Values estimated by a neural network for real and hypothetical materials (not calculations).

| formula | space group | theory | remark | result |
|---|---|---|---|---|
| IrSiSe | P21 | ML-r²SCAN shifted to the HSE06 gap | - | refractive index at long wavelengths 3.75 |
| InVCu2Si4 | P4mm | ML-r2SCAN | - | magnetisation 0.010 T |
| tetragonal Sr4YO(BO3)3 | P-421m | ML-r2SCAN | - | size of hydrostatic d 0.34 pC/N |
| CsErTa6Al4Pb2Cl34 | P-1 | ML-r²SCAN+rVV10 | - | widest phonon gap 63 cm-1 |
| amorphous Ti70Si22Y8 oxide | - | ML-r²SCAN+rVV10 | a learned potential made the glass | mean bond length 1.919 Å |
| tetragonal NaGdCu2F8 | I422 | ML-r²SCAN+U | - | largest atomic moment 6.9 μB |
| CrO3 | Pc | ML-r²SCAN shifted to the HSE06 gap | - | birefringence at 589 nm 0.246 |
| tetragonal Zr2RuPdSb2 | I-42d | ML-r2SCAN | - | elastic constant (C12) 100 GPa |